Task: estimate the ML-r2SCAN result for Y3Ni2Pd (P4/mmm).
Answer: predicted E_gap 0.00 eV

Task: estimate the ML-r2SCAN result for Al2IrSc8 (Immm).
Answer: predicted E_gap 0.00 eV